Estimates for ideal, clean interfaces

Calculations on P21/m TaSe3(10-2) on R-3m KErS2(0001) with ML-estimated r2SCAN+rVV10 (remark: this method failed a lab check: work of separation) yield a work of separation of 0.4 J m⁻².

Calculations on a film of FeP₂(001) [Pnnm] on SnNb₂O₆(001) [C2/c] with ML-estimated r2SCAN+rVV10 yield a work of separation of 1.4 J m⁻².

With ML-estimated r2SCAN+rVV10, we obtain for a film of MgAg(100) [Pm3̄m] on ZrN(100) [Fm3̄m] a work of separation of 2.2 J m⁻².

Calculations on a film of TiTe₂(0001) [P3̄m1] on Hf₂Te(001) [C2/m] with ML-estimated r2SCAN+rVV10 yield a work of separation of 0.7 J m⁻².

With ML-estimated r2SCAN+rVV10, we obtain for Fd-3m LuIr2(100) on P6/mmm ThIr5(10-10) a work of separation of 4 J m⁻².

With ML-estimated r2SCAN+rVV10, we obtain for a film of BaAg₅(101̄0) [P6/mmm] on TiGa₃(101) [I4/mmm] a work of separation of 2 J m⁻².

With ML-estimated r2SCAN+rVV10, we obtain for the interface between Sr(001) and CrB-type TaB(111) (remark: this method has passed no lab check, and failed one on pairs that react) a work of separation of 1.8 J m⁻².

Calculations on a film of Pd₄Se(110) [P4̄2₁c] on AgInSe₂(101) [I4̄2d] with ML-estimated r2SCAN+rVV10 (remark: this method failed a lab check: work of separation) yield a work of separation of 1.9 J m⁻².

Calculations on Fm-3m ZrN(100) on Fm-3m Rh(110) with ML-estimated r2SCAN+rVV10 yield a work of separation of 3.5 J m⁻².

With ML-estimated r2SCAN+rVV10, we obtain for the interface between TiAl(101) and monoclinic tungsten trioxide-type WO₃(001) (remark: this method failed a lab check: a work of adhesion's change between two substrates) a work of separation of 2.3 J m⁻².

With ML-estimated r2SCAN+rVV10, we obtain for a film of NbO(110) [Pm3̄m] on Cr(100) [Im3̄m] a work of separation of 1.9 J m⁻².

Calculations on a film of Cu₂GeTe₃(121) [Imm2] on PtGe(011) [Pnma] with ML-estimated r2SCAN+rVV10 yield a work of separation of 1 J m⁻².